A machine-learned model estimated all of the following values to approximate the stated functional; they are not calculations or measurements. Some random noise has been added.

ML-predicted r²SCAN predicts the work of separation (relaxed, with the impurity staying on whichever surface gives the lower energy) for Sc-ended ScB2(0001) covered first with 9.1e14 boron atoms per square centimetre and then with Cu(111) (remark: not checked against measurements) to be 3.7 J/m².
For a layer of Cr(110) on a substrate of YSi(111) with boron at 1/3 monolayer coverage sandwiched between them (remark: this method has passed no lab check, and failed one on pairs that react), the ML-predicted r2SCAN+rVV10 relaxed work of separation is 3.00 J/m².
The short answer is that the ML-predicted r2SCAN+rVV10 work of separation for LiTaO3(10-10) covered first with 5.0e14 atoms/cm² of titanium and then with Ir(001) (remark: this method failed a lab check: a work of adhesion's change between two substrates) is 2.89 J/m².
ML-predicted r²SCAN | Ga(010) bonded to 4H-type SiC(11-20) with 11.2 nitrogen atoms per square nanometre in between (remark: not checked against measurements) | relaxed separation work (lower of the values for leaving the impurity on the film or on the substrate) | 2.2 J/m²
For the relaxed adhesion energy (work per area to split the interface, minimized over which surface keeps the impurity) of the RuAl(110)/β-silicon nitride-type Si3N4(10-10) interface with an amount of sulfur equivalent to 0.39 ML (remark: this method failed its lab check), ML-predicted r2SCAN+rVV10 yields 0.8 J/m².
Our ML-predicted r2SCAN+rVV10 estimate of the relaxed film-substrate work of separation for Cu(111) on SrF2(110) with 0.56 ML of magnesium trapped beneath the film (remark: this method failed a lab check: a work of adhesion's change between two substrates) is 0.5 J/m².
Based on ML-predicted r2SCAN+rVV10, the work of separation (relaxed, with the impurity staying on whichever surface gives the lower energy) for Sn(100) in contact with PtSi(210) across an interface containing a sheet density of 1.2e15 nitrogen atoms per cm² (remark: this method has passed no lab check, and failed one on pairs that react) is estimated at 1.5 J/m².
Using ML-predicted r²SCAN, we find that the interfacial work of separation for the TiN(001)-on-CoSi(001) interface carrying 3.9 atoms of chlorine per square nanometre (remark: not checked against measurements) is 0.2 J/m².
Going by ML-predicted r2SCAN+rVV10, the impurity-modified work of separation for an interface holding 0.69 ML of oxygen between NiAl(110) and YF3(010) (remark: this method failed a lab check: a work of adhesion's change between two substrates) should be about 1.0 J/m².
For an overlayer of Au(111) on C49-type TiSi2(111) with 13.6 atoms/nm² of sulfur at the buried interface (remark: this method has passed no lab check, and failed one on pairs that react), the separation energy per unit area (after relaxation, impurity kept on the side that minimizes the energy) at the ML-predicted r2SCAN+rVV10 level of theory is about 0.8 J/m².
Density functional theory with ML-predicted r²SCAN puts the relaxed adhesion energy (work per area to split the interface, minimized over which surface keeps the impurity) for a layer of In(101) on a substrate of VC(110) with hydrogen at a dose of 1.3e15 cm^-2 sandwiched between them (remark: not checked against measurements) at 0.4 J/m².
We report the ML-predicted r2SCAN+rVV10 relaxed separation energy per unit area for the Ag(001)/TaSi2(0001) interface after the addition of chlorine at 3.0 atoms per nm² (remark: this method has passed no lab check, and failed one on pairs that react) as 0.9 J/m².
With the ML-predicted r2SCAN+rVV10 functional, the work of separation (relaxed, with the impurity staying on whichever surface gives the lower energy) for Ag(001) deposited over 10.8 atoms of oxygen per square nanometre on corundum-type In2O3(0001) (remark: this method failed a lab check: a work of adhesion's change between two substrates) works out to 1.14 J/m².
Within ML-predicted r2SCAN+rVV10, the relaxed separation work (lower of the values for leaving the impurity on the film or on the substrate) for a film of NiAl(110) on VC(001) with 2.6 atoms/nm² of hydrogen at the interface (remark: this method has passed no lab check, and failed one on pairs that react) comes to about 1.73 J/m².
